Output of a DFT surrogate for known or invented materials (not first-principles results):

Crystal & Symmetry & Case & Theory & Remark & Result \\
\hline
cadmium aluminum selenide (CdAl$_{2}$Se$_{4}$) & I-42m & - & ML-r2SCAN and r2SCAN+rVV10 & - & electronic permittivity 5.65 \\
Au$_{3}$Zn deposited on ZnO(0001) & - & - & ML-r2SCAN with HSE06 band edges & this method failed a lab check & electron barrier -0.06 eV \\
defect chalcopyrite ZnIn$_{2}$Se$_{4}$(100)/orthorhombic CaSO$_{4}$(100) stack & - & - & ML-r2SCAN+rVV10 with HSE06 band edges & - & valence offset (film less substrate) 2.29 eV \\
interface of NaSbO$_{3}$ with CaHf$_{x}$Ti$_{1-x}$O$_{3}$ (x = 0.5), pseudomorphic on Ba$_{0.5}$Ca$_{0.5}$TiO$_{3}$(001) & - & - & an ML model of a dielectric-dependent hybrid + SOC & this method failed a lab check & hole barrier from the first layer into the second -0.66 eV \\
Al2HgBi3S7 & Pmma & - & ML-r2SCAN+rVV10 & - & predicted band gap 0.00 eV \\
NaIn$_{2}$VF$_{6}$ & R-3m & - & ML-r2SCAN+U & - & hole mass 11.3 m_e \\
crystalline W$_{3}$Ti on top of a-ZrO$_{2}$ & - & - & ML-r2SCAN & a learned potential made the glass & unrelaxed work of separation 3.66 J/m² \\
TaMoN deposited on 6H-SiC(000-1) & - & - & ML-r2SCAN with HSE06 band edges & this method failed a lab check & electron barrier 1.07 eV \\
Al on AlP(110) & - & - & ML-r2SCAN & - & interface energy 1.04 J/m² \\
K$_{2}$Sr$_{2}$Tb$_{2}$PtO$_{8}$ & P2$_{1}$/m & - & ML-HSE06 & without LO-TO splitting & highest zone-center phonon frequency 643 cm-1 \\
Dy$_{2}$VO$_{5}$ & Pnma & - & ML-HSE06 & - & electronic permittivity 4.02 \\
MnSb on top of a-Al$_{2}$O$_{3}$ & - & - & ML-r2SCAN & a learned potential made the glass & unrelaxed work of separation 0.16 J/m² \\
NaSrP & F-43m & - & ML-r2SCAN0 & - & static dielectric constant 9.7 \\
Zr$_{2}$Pd$_{3}$Cr$_{4}$ & C2/m & - & ML-r2SCAN & - & predicted band gap 0.00 eV \\
MgAg$_{3}$ & R3 & - & ML-r2SCAN & - & formation energy -0.11 eV/atom \\
TiPt$_{8}$ deposited on N-terminated diamond(001) & - & - & ML-r2SCAN with HSE06 band edges & this method failed a lab check & electron barrier 3.34 eV \\
ScNiGa & C2/m & (101) surface & ML-PBEsol & - & surface energy 1.50 J/m2 \\
non-crystalline Ga$_{0.07}$Ge$_{0.21}$Sb$_{0.28}$Te$_{0.44}$ & - & - & an ML model of a learned potential & - & density 5.69 g/cm³ \\
non-crystalline Ta$_{0.28}$As$_{0.12}$Sb$_{0.6}$ & - & - & ML-r2SCAN+rVV10 & a learned potential made the glass & formation energy 0.02 eV/atom \\
Ba3ZnGa6Ni9Sn & C2/m & - & ML-r2SCAN & - & shear modulus 26.6 GPa \\
TiC(100)/1L-GaSe contact & - & - & ML-r2SCAN+rVV10 & - & unrelaxed work of separation 0.40 J/m² \\
P$_{4}$H$_{6}$CoN$_{14}$ & P-1 & - & ML-r2SCAN+rVV10 & - & hole mass 10.3 m_e \\
C$_{22}$H$_{20}$N$_{2}$O$_{8}$ & Cc & native N interstitial (N$_{i}$) & ML-r2SCAN with HSE06 band edges & further charges may be stable & transition level above valence band (0/-1) 2.44 eV \\
non-crystalline Ge$_{0.29}$As$_{0.29}$Se$_{0.42}$ & - & - & ML-r2SCAN+rVV10 & a learned potential made the glass & formation energy -0.08 eV/atom \\